Surrogate-model predictions

crystal  theory  remark  work of separation W_sep [J/m^2]
aluminum(001)/calcium stannate (001) interface  ML-r2SCAN+rVV10  this method failed a lab check: a work of adhesion's change between two substrates  2.5
rhombohedral gallium oxide (10-11) on a tetragonal tellurium dioxide (100) substrate  ML-r2SCAN+rVV10  -  0.74
fluorite-type dysprosium dihydride (111) on a cubic HfW2(111) substrate  ML-r2SCAN+rVV10  -  2.96
hexagonal magnesium(0001) on a cubic lithium bromide (100) substrate  ML-r2SCAN+rVV10  this method failed a lab check: work of separation  0.2
cubic tantalum nitride (100) on a trigonal cadmium metaarsenate (10-10) substrate  ML-r2SCAN+rVV10  this method failed a lab check: work of separation  3.61
R-3m KTbS2(10-11) on P-3m1 CaZn2P2(10-11)  ML-r2SCAN+rVV10  -  0.67
tetragonal barium tungstate (001) on a trigonal BaMg2Sb2(0001) substrate  ML-r2SCAN+rVV10  -  0.69
tetragonal actinium oxybromide (001) on a tetragonal magnesium hydride (110) substrate  ML-r2SCAN+rVV10  -  0.58
CsCl-type TiRe(110) on an α-B6O(01-12) substrate  ML-r2SCAN+rVV10  this method failed a lab check: work of separation  4.53
Im-3m K(110) on P42/mnm V8N(100)  ML-r2SCAN+rVV10  -  1.02
P63/mmc Dy(0001) on Fd-3m Ti2C(100)  ML-r2SCAN+rVV10  -  2.71
Cmcm CaAg(010) on Cmcm HfSi2(021)  ML-r2SCAN+rVV10  -  1.83
cubic Nb3Pt(111) on a body-centered cubic lithium(111) substrate  ML-r2SCAN+rVV10  -  2.43
FeB-type titanium monoboride (001) on a cubic indium phosphide (100) substrate  ML-r2SCAN+rVV10  this method failed a lab check: work of separation  3.15
orthorhombic yttrium monosilicide (010) on an ε-GaSe(0001) substrate  ML-r2SCAN+rVV10  this method failed a lab check: work of separation  0.84
NaCl-type indium monotelluride (110) on an orthorhombic AuSn4(001) substrate  ML-r2SCAN+rVV10  -  0.7
tetragonal lead chlorofluoride (001) on a titanium dioxide (100) (P4_2/mnm) substrate  ML-r2SCAN+rVV10  -  0.25
tetragonal titanium trialuminide (001) on a defect chalcopyrite zinc indium selenide (100) substrate  ML-r2SCAN+rVV10  this method failed a lab check: work of separation  1.42
tetragonal BaNb7O9(001) on a 1:2 ordered perovskite barium magnesium niobate (01-11) substrate  ML-r2SCAN+rVV10  this method failed a lab check: work of separation  2.75
hexagonal magnesium diboride (0001) on a tetragonal copper dialuminide (110) substrate  ML-r2SCAN+rVV10  -  3.82
P-4m2 InGaAs2(112) [zincblende (110)] on Pm-3m KMgF3(100)  ML-r2SCAN+rVV10  -  0.29
hexagonal cobalt(10-10) on an orthorhombic distrontium silicide (010) substrate  ML-r2SCAN+rVV10  this method failed a lab check: work of separation  2.48
half-Heusler YNiSb(110) on a cubic aluminum phosphide (110) substrate  ML-r2SCAN+rVV10  -  1.46
B2 PrCd(111) on a hexagonal gallium nitride (10-10) substrate  ML-r2SCAN+rVV10  this method failed a lab check: work of separation  2.32
hexagonal YGa2(11-20) on a body-centered cubic sodium(110) substrate  ML-r2SCAN+rVV10  -  1.18
I4/mcm Ta2B(001) on Fm-3m PaN(111)  ML-r2SCAN+rVV10  -  4.12
orthorhombic platinum digermanide (010) on a high-temperature barium metasilicate (001) substrate  ML-r2SCAN+rVV10  this method failed a lab check: work of separation  0.95
tetragonal iron platinum (001) on a hexagonal Zr5Si3(0001) substrate  ML-r2SCAN+rVV10  -  4.37
Fm-3m Pb(111) on Cmcm Y3Ge4(001)  ML-r2SCAN+rVV10  -  1.26
hexagonal magnesium diboride (0001) on a tetragonal magnesium fluoride (101) substrate  ML-r2SCAN+rVV10  this method failed a lab check: work of separation  0.74
A15 Nb3Au(111) on a cubic lanthanum nitride (100) substrate  ML-r2SCAN+rVV10  this method failed a lab check: work of separation  2.71
Pm-3m ScPt(111) on I4/mmm K2MgH4(001)  ML-r2SCAN+rVV10  this method failed a lab check: work of separation  0.88